# Predictions of a model fitted to DFT for materials that may not exist (not simulated directly)

HfCo4Ga3 (space group P4/mmm) by ML-r2SCAN meta-GGA → plasma frequency ωp 3.5 eV
TaCuGeSi (space group P4/nmm) by ML-r2SCAN meta-GGA → plasma frequency ωp 2.5 eV